Estimated by a model fitted to DFT

Q: What does ML-r2SCAN+rVV10 give for P4/nmm BaHI(001)/P2/c MgWO4(010)?
A: The interface separation energy is 0.36 J m-2.

Q: What does ML-r2SCAN+rVV10 give for Pm-3m ScRh3(100)/Fm-3m Cu(110)?
A: The interface separation energy is 3.75 J m-2.

Task: estimate the ML-r2SCAN+rVV10 result for P-3m1 PtS2(0001) on C2/c ZnSiO3(110).
Answer: interface separation energy 0.37 J m-2

Q: What does ML-r2SCAN+rVV10 give for C2/m NbSb2(10-1)/Cmcm CaAg(111)?
A: The interface separation energy is 1.89 J m-2.

Q: What does ML-r2SCAN+rVV10 give for Pmmn Cu3Ge(001) on P4/nmm Ta2Se(001)?
A: The interface separation energy is 0.79 J m-2.

Task: estimate the ML-r2SCAN+rVV10 result for Ca(001) deposited on TaB(101) (remark: this method has passed no lab check, and failed one on pairs that react).
Answer: work of interfacial separation per unit area 2.25 J m-2

Q: What does ML-r2SCAN+rVV10 give for F-43m HfPdSn(100) on Imma SiB3(100)?
A: The interface separation energy is 3.33 J m-2.

Q: What does ML-r2SCAN+rVV10 give for P63/mmc Pt2B(0001)/Fd-3m Ge(100) (remark: this method failed a lab check: work of separation)?
A: The interface separation energy is 2.73 J m-2.

Task: estimate the ML-r2SCAN+rVV10 result for Cu(001) deposited on YB2(10−11) (remark: this method has passed no lab check, and failed one on pairs that react).
Answer: work of interfacial separation per unit area 2.89 J m-2

Task: estimate the ML-r2SCAN+rVV10 result for Fd-3m LaRh2(100)/R-3c Ni3C(11-23).
Answer: interface separation energy 3.42 J m-2

Task: estimate the ML-r2SCAN+rVV10 result for Pnma ZrGe(001)/Pnnm Pd2B(010).
Answer: interface separation energy 2.38 J m-2

Task: estimate the ML-r2SCAN+rVV10 result for P21/c Co2Al9(001)/P4/nmm BiOCl(001) (remark: this method failed a lab check: work of separation).
Answer: interface separation energy 0.47 J m-2